Br1 I2 Li1 Zn1 (space group Pmmn, No. 59)
functional: ML-r²SCAN+rVV10
mh*: 1.34 m_0

Ba3 O39 Sn1 Ta13 Zr1 (space group C2/m, No. 12)
functional: ML-r2SCAN
mh*: 16.7 m_0

F7 Tl4 W1 (space group C2/m, No. 12)
functional: ML-r²SCAN+U
mh*: 13.9 m_0

As2 Mg8 N8 Se2 W1 Zr3 (space group Cmcm, No. 63)
functional: ML-r2SCAN
mh*: 0.52 m_0

Br1 Gd1 H1 I1 (space group P-3m1, No. 164)
functional: ML-r²SCAN+rVV10
mh*: 1.39 m_0

Tl2Mg3Se4 (space group Pmmn)
functional: ML-r²SCAN+rVV10
mh*: 0.64 m_0

As2 O5 S5 W2 (space group C2, No. 5)
functional: ML-HSE06
mh*: 1.81 m_0

Cd1 O4 Pt1 Zn1 (space group Imma, No. 74)
functional: ML-r2SCAN
mh*: 1.85 m_0

Dy2 K3 Pa1 S8 Sr1 (space group I4mm, No. 107)
functional: ML-r²SCAN+rVV10
mh*: 1.18 m_0

BiPO3 (space group P21/m)
functional: ML-r²SCAN+rVV10
mh*: 0.89 m_0

Co1 Cu2 La4 O12 V1 (space group C2/c, No. 15)
functional: ML-r²SCAN+U
mh*: 1.58 m_0

C10H14S2 (space group C2/c)
functional: ML-r²SCAN+rVV10
mh*: 3.9 m_0

Fe3 Li1 O5 (space group Pna2_1, No. 33)
functional: ML-r2SCAN
mh*: 3.13 m_0

Cs2 Nd3 O14 Te2 (space group P-1, No. 2)
functional: ML-r2SCAN
mh*: 13.4 m_0

C6H7N3OS (space group P-1, No. 2)
functional: ML-r²SCAN+rVV10
mh*: 6.6 m_0

Ba1 Ir1 O6 Si1 (space group P-31c, No. 163)
functional: ML-r2SCAN
mh*: 3.6 m_0

CaIn10S10 (space group Pbam)
functional: ML-r2SCAN
mh*: 0.77 m_0

Ca3 O13 Sr2 V3 (space group P-1, No. 2)
functional: ML-r²SCAN+rVV10
mh*: 11.1 m_0

Na3VS4 (space group Pnma)
functional: ML-r²SCAN+rVV10
mh*: 2.07 m_0

B3 H2 Na3 O7 (space group Pnma, No. 62)
functional: ML-r2SCAN
mh*: 12.4 m_0

Ba3CaPa2N6 (space group C2/m)
functional: ML-r2SCAN
mh*: 1.02 m_0

Cl6 Mn1 Zr2 (space group P-3m1, No. 164)
functional: ML-r²SCAN+U+rVV10
mh*: 2.44 m_0

Ga4SnTe4 (space group Pa-3)
functional: ML-r²SCAN, averaged at 300 K, over all directions
⟨mh*⟩: 0.54 m_0

KHgIrCl6 (space group I-4m2)
functional: ML-r²SCAN+rVV10
mh*: 4.5 m_0

MgV2O6 (space group P63/mcm)
functional: ML-r2SCAN
mh*: 2.47 m_0

Ca1 Mg3 O9 Sb2 (space group R-3c, No. 167)
functional: ML-r2SCAN
mh*: 3.6 m_0

Cu3 Nb1 Se2 Te2 (space group Cmm2, No. 35)
functional: ML-r2SCAN
mh*: 0.58 m_0

As2 Cs1 Cu2 K3 (space group Pm, No. 6)
functional: ML-r²SCAN+rVV10
mh*: 2.75 m_0

Li1 O2 Tm1 (space group I4_1/amd, No. 141)
functional: ML-r2SCAN
mh*: 1.41 m_0

Ge1 Mn1 O5 Sr1 (space group P6_3/mmc, No. 194)
functional: ML-r²SCAN+U
mh*: 3.03 m_0

Be4 Ge1 Te5 (space group P6_3mc, No. 186)
functional: ML-r²SCAN+rVV10
mh*: 0.41 m_0

Al5 La2 O24 Sr6 Ta3 (space group R-3m, No. 166)
functional: ML-r2SCAN
mh*: 2.22 m_0